Machine-learning estimates, not calculations

surrogate r²SCAN+rVV10 run on film of MgTa2O6 (100) on IrF3 (10-11) finished: work of separation per unit area = 1.3 J/m^2
surrogate r²SCAN+rVV10 run on film of TaN (10-10) [P-62m] on PdSi (011) finished: work of separation per unit area = 3 J/m^2
surrogate r²SCAN+rVV10 run on film of Au (100) on Co2FeAl (110) finished: work of separation per unit area = 3.4 J/m^2
surrogate r²SCAN+rVV10 run on film of BaS (100) on RbF (100) finished: work of separation per unit area = 0.3 J/m^2
surrogate r²SCAN+rVV10 run on film of CoGe (100) on β-W (100) finished: work of separation per unit area = 4.6 J/m^2
surrogate r²SCAN+rVV10 run on film of V3Ge (110) on Ca3AsN (100) (remark: this method failed a lab check: work of separation) finished: work of separation per unit area = 2.6 J/m^2
surrogate r²SCAN+rVV10 run on film of RbCl (100) on In2Ge2O7 (010) finished: work of separation per unit area = 0.7 J/m^2
surrogate r²SCAN+rVV10 run on film of HoTl (100) on SiB3 (110) (remark: this method failed a lab check: work of separation) finished: work of separation per unit area = 3.4 J/m^2
surrogate r²SCAN+rVV10 run on Fm-3m TbTe(100) on Pnnm In4Te3(010) (remark: this method failed a lab check: work of separation) finished: work of separation per unit area = 0.5 J/m^2
surrogate r²SCAN+rVV10 run on film of Fe2B (101) on Nb2O5 (001) (remark: this method failed a lab check: work of separation) finished: work of separation per unit area = 1.3 J/m^2
surrogate r²SCAN+rVV10 run on film of ZrPtGe (100) on ScPd3 (110) finished: work of separation per unit area = 3.9 J/m^2
surrogate r²SCAN+rVV10 run on film of IrO2 (101) on CaTi2O4 (021) finished: work of separation per unit area = 4.3 J/m^2
surrogate r²SCAN+rVV10 run on P4/mmm MnGa(001) on P42/mnm MoO2(100) finished: work of separation per unit area = 2.9 J/m^2
surrogate r²SCAN+rVV10 run on film of PrH2 (110) on MgBe2N2 (10-11) (remark: this method failed a lab check: work of separation) finished: work of separation per unit area = 0.8 J/m^2
surrogate r²SCAN+rVV10 run on film of Ag (100) on CuSe2 (101) finished: work of separation per unit area = 1.3 J/m^2
surrogate r²SCAN+rVV10 run on film of SrTe (100) on TiO2 (100) [P4_2/mnm] finished: work of separation per unit area = 0.7 J/m^2
surrogate r²SCAN+rVV10 run on film of AuI (001) on BiInO3 (110) finished: work of separation per unit area = 0.3 J/m^2
surrogate r²SCAN+rVV10 run on film of Mo3Si (111) on SrNiF6 (11-20) (remark: this method failed a lab check: work of separation) finished: work of separation per unit area = 3.8 J/m^2
surrogate r²SCAN+rVV10 run on film of BaGeO3 (001) on PtF4 (100) finished: work of separation per unit area = 1 J/m^2
surrogate r²SCAN+rVV10 run on film of Ni3S2 (01-12) on GaAs (110) (remark: this method failed a lab check: work of separation) finished: work of separation per unit area = 1.6 J/m^2
surrogate r²SCAN+rVV10 run on F-43m SiGe(110) on P42/mnm SnO2(110) finished: work of separation per unit area = 2.2 J/m^2
surrogate r²SCAN+rVV10 run on film of FeNi3 (111) on Bi2Te3 (0001) (remark: this method failed a lab check: work of separation) finished: work of separation per unit area = 1.4 J/m^2
surrogate r²SCAN+rVV10 run on film of RhTe (10-10) on BaHCl (101) (remark: this method failed a lab check: work of separation) finished: work of separation per unit area = 0.2 J/m^2
surrogate r²SCAN+rVV10 run on film of LaS (100) on ScNi2 (111) finished: work of separation per unit area = 2.3 J/m^2